{"compound": "amorphous 29.9Ga2O3-40.3ZnO-29.9GeO2 (mol%)", "method": "ML-r²SCAN+rVV10", "remark": "a learned potential made the glass", "mass density (ρ) [g/cm3]": 5.06}
{"compound": "monoclinic NaSm2FeBiMo3O13", "space_group": "#4", "system": "interchange of one Bi atom and one Na atom, charge: 0", "method": "ML-r²SCAN+U", "formation energy of a close antisite pair [eV]": 0.45}
{"compound": "orthorhombic Hg2CdZnS4(010) surface", "space_group": "#31", "method": "ML-r²SCAN+rVV10", "specific surface energy [J/m²]": 0.36}
{"compound": "a-Si9Te79Se12", "method": "ML-r²SCAN+rVV10", "remark": "a learned potential made the glass", "mass density (ρ) [g/cm3]": 5.24}
{"compound": "orthorhombic Nd2Fe3Zn9", "space_group": "#63", "system": "neutral Fe vacancy, iron chemical potential at its upper limit", "method": "ML-DFT-r2SCAN", "defect formation energy [eV]": 0.79}
{"compound": "(N2H5)2(C6O4Cl2)", "space_group": "P21/c", "system": "(100) surface, from the bulk band edges", "method": "ML-DFT-HSE06", "ionization energy [eV]": 6.76}
{"compound": "a-Zr0.66Hf0.17La0.17O1.209N0.47", "method": "ML-r²SCAN+rVV10", "remark": "a learned potential made the glass", "mass density (ρ) [g/cm3]": 6.37}
{"compound": "BaSb2O6(10-12) with an AlAsO4(01-12) overlayer", "method": "ML-r²SCAN+rVV10", "remark": "this method failed a lab check", "ideal work of separation [J/m²]": 1.54}
{"compound": "a-In0.9Ta0.1O1.6/4H-SiC", "method": "ML-r²SCAN with hybrid band edges", "remark": "a learned potential made the glass; this method failed a lab check", "conduction-edge offset (barrier for electrons) [eV]": -1.85}
{"compound": "orthorhombic Ti7Sn16SiO32", "space_group": "#23", "method": "ML-r²SCANh", "predicted bandgap energy [eV]": 2.01}
{"compound": "tetragonal Y5Pt4ZnGeSb4", "space_group": "#82", "method": "ML-DFT-r2SCAN", "shear modulus of elasticity [GPa]": 43.1}
{"compound": "Cu3Be on amorphous ZrO2 with 7 O/nm² between them", "method": "ML-DFT-r2SCAN", "remark": "a learned potential made the glass", "unrelaxed work of separation [J/m²]": 3.94}
{"compound": "monoclinic Cu2ZnSiSe2S2", "space_group": "#5", "system": "Li dopant on a Zn site", "method": "ML-DFT-HSE06", "remark": "further charges may be stable", "charge-state transition level (−1/0) referenced to the VBM [eV]": 0.10}
{"compound": "cubic KRbO", "space_group": "#225", "method": "ML-r²SCAN0", "ε(0)": 10.1}
{"compound": "amorphous 68.5SnO2-12.4In2O3-19.1MgO (mol%)", "method": "ML-DFT-r2SCAN", "remark": "a learned potential made the glass", "DC dielectric constant": 14.5}
{"compound": "Ba2AcPt", "space_group": "Pnma", "system": "(121) surface", "method": "ML-DFT-r2SCAN", "work function Φ [eV]": 2.45}